# Output of a DFT surrogate for possibly hypothetical materials

We ran ML-r²SCAN+rVV10 on non-crystalline (SnO₂)₀.₇₇₉(Al₂O₃)₀.₁₁(In₂O₃)₀.₀₅₂(ZrO₂)₀.₀₅₈ (remark: a learned potential made the glass) and found that its formation energy is -2.08 eV/atom.